ML-r2SCAN+rVV10 shifted to the HSE06 gap predicts that TlScS₂ (R3̄m) has an ideal solar cell efficiency for a 0.5 μm thick absorber with direct absorption only of 2.2 %. ML-r2SCAN predicts that Ag₈In₂Ga (C2/m) has an imaginary part of the interband dielectric function at 0.5 eV of 88.